Estimated by a model fitted to DFT

| compound | symmetry | case | method | remark | result |
|---|---|---|---|---|---|
| GaAs | - | Al on interstitial sites carrying total charge 0, zinc-blende | estimated r2SCAN | - | migration barrier 1.26 eV |
| 3C-SiC | F-43m | Sb on C's site next to vanadium (V, which isn't a vacancy) on C's site | ML-predicted hybrid DFT (HSE06) | - | binding energy of the complex (> 0 is attractive) for Sb(C) (q = +1) + vanadium(C) (q = 0) + e⁻ -> (Sb(C)-vanadium(C)) (q = 0) 0.19 eV |
| Ge | - | +2 state of the P_Ge-V_Ge pair, diamond-cubic | ML-HSE06 | - | migration energy 1.64 eV |
| monoclinic HfO2 | - | 1NN complex of the As-on-O substitution with substitutional In on the Hf site | ML-HSE06 | - | binding energy of the pair in charge state -2 0.17 eV |
| monoclinic ZrO2 | P21/c | complex of Ba substituting for Zr and substitutional W on the Zr sublattice | ML-predicted HSE06 | shallow levels aren't counted | ε(+3/+2) − E_V 0.27 eV |
| θ-Al2O3 | - | nearest-neighbor pair of a C interstitial and a missing O atom | surrogate HSE06 | shallow levels aren't counted | E_C − ε(+3/+2) 5.58 eV |
| beta-Ga2O3 | C2/m | Nb atom occupying a Ga site beside a Cu_Ga substitution | ML-estimated HSE06 | - | pair binding energy for a Fermi level at the host's own trapped hole's level 0.02 eV |
| α-CaF2 | - | first-neighbour pair formed by Co at an interstitial site and an extra N atom between lattice sites | ML-predicted HSE06 | - | complex binding energy, Co_i(+1) + N_i(-1) → Co_i–N_i(0) 1.05 eV |
| wurtzite aluminium nitride | - | Te at the N position next to vanadium at an interstitial site | surrogate HSE06 hybrid DFT | shallow levels aren't counted | (3+/2+) level's depth below the conduction band minimum 3.52 eV |
| wurtzite GaN | P63mc | Al at a Ga site next to P in place of one Ga atom | surrogate HSE06 | shallow levels aren't counted | +2/0 level relative to the VBM 2.95 eV |
| β-Si3N4 | - | complex of substitutional Be on the Si sublattice and an O_i interstitial | ML-predicted HSE06 | - | binding energy for Be_Si(0) + O_i(0) → Be_Si–O_i(0) 1.7 eV |
| α-quartz SiO2 | P3221 | single Hf atom replacing Si and substitutional As on the Si site on neighbouring sites | estimated HSE06 | - | neutral binding energy 0.35 eV |
| hexagonal La2O3 | - | Br on O's site next to Sr on La's site | estimated HSE06 | - | binding energy evaluated at mid-gap 0.42 eV |
| anatase (TiO2) | - | vacancy on the Ti sublattice adjacent to interstitial Be | surrogate HSE06 | shallow levels aren't counted | transition level above valence band (+2/-2) 1.59 eV |
| diamond cubic Si | Fd-3m | Fe_Si substitutional defect in the first coordination shell of the Ge_Si substitutional defect | ML-HSE06 | - | binding energy (attraction positive) for Fe_Si(+1) + Ge_Si(0) → Fe_Si–Ge_Si(+1) 0.02 eV |
| wurtzite ZnO | - | one Hf atom in place of a host Zn atom with the F_O substitutional defect as its nearest neighbour | ML-predicted HSE06 | - | binding energy (positive if they attract) (Fermi level at mid-gap) -1.19 eV |